{"compound": "Ac4Mg3Al3Ga2Rh", "space_group": "P1", "method": "ML-DFT (r2SCAN)", "states at the Fermi level [per eV per atom]": 0.493}
{"compound": "hexagonal Ag1 Br6 K2 Zn1", "space_group": "P6̄2m, hexagonal", "method": "ML-DFT (r2SCAN)", "states at the Fermi level [per eV per atom]": 0.204}
{"compound": "tetragonal Au3 Ga1 Sc12", "space_group": "P4/mmm, tetragonal", "method": "ML-DFT (r2SCAN)", "states at the Fermi level [per eV per atom]": 0.686}
{"compound": "Er3Fe2Sn7Au6", "space_group": "F222", "method": "ML-DFT (r2SCAN)", "states at the Fermi level [per eV per atom]": 0.371}
{"compound": "Mn8WMo4", "space_group": "Cm", "method": "ML-DFT (r2SCAN)", "states at the Fermi level [per eV per atom]": 0.72}
{"compound": "hexagonal Ba8 Cu2 Pt1", "space_group": "P6̄m2, hexagonal", "method": "ML-DFT (r2SCAN)", "states at the Fermi level [per eV per atom]": 0.75}
{"compound": "orthorhombic Ca5 Ni6 Y1", "space_group": "Immm, orthorhombic", "method": "ML-DFT (r2SCAN)", "states at the Fermi level [per eV per atom]": 0.474}
{"compound": "Sr2Au3Sn4Pd", "space_group": "P-4m2", "method": "ML-DFT (r2SCAN)", "states at the Fermi level [per eV per atom]": 0.424}
{"compound": "Sc3CoPt3", "space_group": "R-3", "method": "ML-DFT (r2SCAN)", "states at the Fermi level [per eV per atom]": 0.495}
{"compound": "hexagonal B2 Gd1 Ru3", "space_group": "P6/mmm, hexagonal", "method": "ML-DFT (r2SCAN)", "states at the Fermi level [per eV per atom]": 0.619}
{"compound": "monoclinic Al4 Ba3 Ca2 Mg1", "space_group": "Cm, monoclinic", "method": "ML-DFT (r2SCAN)", "states at the Fermi level [per eV per atom]": 0.646}
{"compound": "tetragonal I1 Ir2 Se8", "space_group": "I422, tetragonal", "method": "ML-r2SCAN+rVV10", "states at the Fermi level [per eV per atom]": 0.279}
{"compound": "Y4GaTeSeS", "space_group": "Imm2", "method": "ML-DFT (r2SCAN)", "states at the Fermi level [per eV per atom]": 0.338}
{"compound": "triclinic Au6 Ge6 Lu1 Pr2", "space_group": "P1, triclinic", "method": "ML-DFT (r2SCAN)", "states at the Fermi level [per eV per atom]": 0.289}
{"compound": "triclinic Al2 Ge8 In3 Sr6", "space_group": "P1, triclinic", "method": "ML-DFT (r2SCAN)", "states at the Fermi level [per eV per atom]": 0.252}
{"compound": "tetragonal Ca3 In8 Pt8 Sr1", "space_group": "I4̄2m, tetragonal", "method": "ML-DFT (r2SCAN)", "states at the Fermi level [per eV per atom]": 0.421}